Estimated by a model fitted to DFT

With ML-estimated r2SCAN+rVV10, we obtain for Fm-3m Co2FeAl(111) on Fm-3m Th(111) a work of separation of 4.25 J/m². With ML-estimated r2SCAN+rVV10, we obtain for P4/mmm FePt(001) on P4132 Ta3Al2C(100) a work of separation of 4.52 J/m². Calculations on P-62m Pt2Ge(10-11) on Fddd RuAl2(111) with ML-estimated r2SCAN+rVV10 (remark: this method failed a lab check: work of separation) yield a work of separation of 3.56 J/m². With ML-estimated r2SCAN+rVV10, we obtain for YGe<sub>3</sub>(010) deposited on PtSe<sub>2</sub>(0001) a work of separation of 1.87 J/m². Calculations on LaS(100) deposited on PbF<sub>2</sub>(111) with ML-estimated r2SCAN+rVV10 (remark: this method failed a lab check: work of separation) yield a work of separation of 0.97 J/m². Calculations on Nb<sub>2</sub>GaC(0001) deposited on hexagonal CdS(0001)B with ML-estimated r2SCAN+rVV10 (remark: this method failed a lab check: work of separation) yield a work of separation of 3.42 J/m². Calculations on Be(10-10) deposited on hexagonal La(0001) with ML-estimated r2SCAN+rVV10 yield a work of separation of 2.99 J/m². Calculations on TbTe(100) deposited on PtSi(100) with ML-estimated r2SCAN+rVV10 yield a work of separation of 1.79 J/m². With ML-estimated r2SCAN+rVV10, we obtain for Tl(10-11) deposited on Nb<sub>2</sub>GaC(10-10) a work of separation of 1.31 J/m². With ML-estimated r2SCAN+rVV10, we obtain for TbMg(110) deposited on Ti<sub>5</sub>Si<sub>3</sub>(10-11) a work of separation of 2.34 J/m². With ML-estimated r2SCAN+rVV10, we obtain for Y<sub>2</sub>C(0001) deposited on PrN(100) (remark: this method failed a lab check: work of separation) a work of separation of 1.37 J/m². With ML-estimated r2SCAN+rVV10, we obtain for Cmcm CrB(111) on I41md NbP(101) a work of separation of 3.63 J/m². With ML-estimated r2SCAN+rVV10, we obtain for CrB(010) deposited on ZnF<sub>2</sub>(110) (remark: this method failed a lab check: work of separation) a work of separation of 1.48 J/m². Calculations on P63/mcm Ti5Si3(10-10) on Pca21 HfO2(100) with ML-estimated r2SCAN+rVV10 (remark: this method failed a lab check: work of separation) yield a work of separation of 2.48 J/m². With ML-estimated r2SCAN+rVV10, we obtain for CaAg(111) deposited on RhTe(10-10) a work of separation of 1.59 J/m². Calculations on Y<sub>2</sub>C(0001) deposited on SrS(100) with ML-estimated r2SCAN+rVV10 (remark: this method failed a lab check: work of separation) yield a work of separation of 0.62 J/m².